Surrogate-model predictions

At the ML-r²SCAN+rVV10 level, Cmcm ZrSi2(001) on P63/mmc Tc(10-10) shows an interfacial work of separation of 3.9 J/m^2.

According to ML-r²SCAN+rVV10, bcc Na(110) on top of hexagonal MnSb(10-11) has an interfacial work of separation of 1.3 J/m^2.